Machine-learning estimates, not calculations

monoclinic HfO₂ (P2₁/c), beryllium–copper defect pair (Be_{Hf}–Cu_{Hf}) by surrogate HSE06 (remark: shallow levels aren't counted) -> transition level above valence band (-1/-2) 1.78 eV
MgO (Fm3̄m), aluminum–chlorine defect pair (Al_{Mg}–Cl_{O}) by ML-estimated HSE06 -> binding energy (positive if they attract) (Fermi level at the conduction band's bottom) 0.34 eV
Al2O3 (R-3c), Pd migration by the interstitial mechanism, corundum, charge +1 by ML-r²SCAN -> migration barrier 1.95 eV
beta-Si3N4 (P63/m), Ga on Si's site next to Ta on Si's site by ML-HSE06 -> binding energy (positive if they attract) (Ga_Si(-1) + Ta_Si(0) → Ga_Si–Ta_Si(-1)) 0.07 eV
hexagonal La₂O₃, silver–hafnium defect pair (Ag_{La}–Hf_{La}) by ML-HSE06 (remark: shallow levels aren't counted) -> transition level above valence band (-1/-3) 5.04 eV
zinc-blende ZnS, diffusion of interstitial bismuth, charge state -1 by ML-predicted r²SCAN -> migration barrier 0.92 eV
zircon-type ZrSiO₄, diffusion of the As_{O}-V_{O} complex, charge state -1 by surrogate HSE06 -> migration barrier 4.05 eV
rutile SnO₂, fluorine–lithium defect pair (F_{O}–Li_{Sn}) by ML-HSE06 (remark: shallow levels aren't counted) -> transition level above valence band (+1/0) 0.58 eV